crystal, space group, system, method, remark, result
triclinic SnNb(PO4)3, P1, -, ML-DFT-r2SCAN, -, bulk modulus 66 GPa
calcium selenide (100) covered by neodymium monoselenide (100), -, -, ML-r2SCAN+rVV10, this method failed a lab check, work of separation 0.67 J/m²
monoclinic Cs2UO2F4, C2/m, -, ML-DFT-r2SCAN, -, hole mass 15.2 m_e
interface of InxGa1−xAs (x = 0.6875) with InxAl1−xAs (x = 0.75) on a (001) InP substrate, -, -, ML-HSE06 + spin-orbit coupling, this method failed a lab check, electron barrier from the first layer into the second 0.29 eV
rhodium(111) coating on Hf-ended hafnium diboride (0001), -, -, ML-r2SCAN+rVV10, this method failed a lab check, work of separation 6.14 J/m²
orthorhombic Y2OsC2, Pnma, "neutral yttrium vacancy, Y-rich", ML-DFT-r2SCAN, -, formation energy 4.56 eV
rhombohedral Al4B6O15, R3, "boron self-interstitial, in the growth that favours it most", ML-r2SCAN with HSE06 band edges, further charges may be stable, formation energy with Fermi level in mid gap 3.78 eV
monoclinic Li3Sc2SbSe9O3, P2_1/c, -, ML-DFT-HSE06, -, hole mass 0.89 m_e
monoclinic CoSbSe2, Cm, -, ML-r2SCAN+rVV10, -, formation energy -0.22 eV/atom
orthorhombic Sn7SiO16, Immm, "(010) surface, from the bulk band edges", ML-DFT-r2SCAN, -, ionization potential 8.15 eV
lithium(110) coating on corundum-structured indium oxide (0001), -, -, ML-r2SCAN+rVV10 with HSE06 band edges, -, electron barrier -0.73 eV
chromium(110)/Sm2O2Se(01-11) interface, -, -, ML-r2SCAN+rVV10 with HSE06 band edges, this method failed a lab check; 4f levels left out, electron barrier 0.71 eV
CuPd(110) coating on corundum-structured indium oxide (11−20), -, -, ML-r2SCAN+rVV10 with HSE06 band edges, -, electron barrier -0.20 eV
monoclinic Pb2P2Se6, P2_1/c, (100) surface, ML-r2SCAN+rVV10, -, surface energy 0.29 J/m2
MgMnNiAs2, I-4m2, -, ML-DFT-r2SCAN, -, shear modulus 20.9 GPa
rhombohedral Cs4(CN)Cl3, R3m, -, ML-DFT-r2SCAN, -, bulk modulus 15.6 GPa
ML platinum ditelluride in contact with Td-WTe2, -, -, ML-r2SCAN+rVV10 with HSE06 band edges, this method failed a lab check, electron barrier 0.82 eV
tetragonal CaMgAsF, P4_2/m, -, "ML-r2SCAN, without spin-orbit coupling, over all directions", -, electron effective mass 0.50 m_e
"iron-chromium-silicon-boron amorphous alloy (54 at.% Fe, 10 at.% Cr, 11 at.% Si and 25 at.% B)", -, -, ML-DFT-r2SCAN, a learned potential made the glass; the modulus is about 15% above a fully relaxed glass's, Young's modulus 190 GPa
YNbSe4, C2/c, -, ML-r2SCAN+rVV10, -, bulk modulus 32.6 GPa
trigonal GeSi3O8, P3_221, substitutional aluminum on the germanium site, ML-r2SCAN with HSE06 band edges, further charges may be stable, transition level above valence band (0/-1) 2.36 eV
hexagonal Tl3SnSe2O6, P6_3mc, -, ML-r2SCAN+U, -, hole mass 3.23 m_e
Sr3CaNi, Pm-3m, (221) surface, ML-DFT-r2SCAN, -, work function 2.62 eV
a-Al2O3 with a Pb3Sr metal gate, -, -, ML-DFT-r2SCAN, a learned potential made the glass; this method failed a lab check, effective work function 3.48 eV